Sc2Be2Se5 (P-4m2, No. 115) / ML-r2SCAN+rVV10 / estimated least direct gap 1.17 eV